Surrogate-model predictions

compound  theory  remark  separation work [J m⁻²]
P-3m1 Co2AlSi2(11-20) on Cmcm YGe(111)  ML-r²SCAN+rVV10  -  2.5
orthorhombic PtSi(101)/cubic PbF2(111) interface  ML-r²SCAN+rVV10  this method failed a lab check: work of separation  0.7